| compound | symmetry | theory | ε<sub>2</sub> at 5 eV excluding the intraband (Drude) term |
|---|---|---|---|
| CuBi2S4 | R-3m | ML-r2SCAN | 8.8 |
| Ca<sub>2</sub>RhN | P4/mmm | ML-r2SCAN+rVV10 | 3.19 |